Neither calculated nor measured, every value below is a machine-learned model's estimate of what the named method would find. Some random noise has been added.

The ML-predicted HSE06 prediction for the binding energy (drop in energy from two distant neutral defects to one neutral pair) of substitutional Ba on the Al site paired with Bi substituting for As at nearest-neighbour distance in AlAs (F-43m) is 0.3 eV.
Next is the nearest-neighbour configuration of the Be_Ti substitutional defect and the Sb-on-O substitution in anatase TiO2 (remark: all defects neutral), where ML-predicted HSE06 puts the pairwise binding energy at 3.81 eV.
If you need the neutral-pair binding energy for the first-neighbour pair formed by the F_S substitutional defect and the Mo monovacancy in monolayer MoS2, ML-predicted HSE06 gives 2.6 eV.
Applied to C occupying one Y site immediately neighbouring an extra B atom between lattice sites in Y2O3 (Ia-3), ML-predicted HSE06 gives the defect-pair binding energy (all species neutral, positive for attraction) as 4.1 eV.
The ML-predicted HSE06 data give the binding energy (energy released when two neutral defects form a neutral pair) for the Mn-on-La substitution and Fe at an interstitial site in adjacent positions in the hexagonal La2O3 lattice as 2.9 eV.
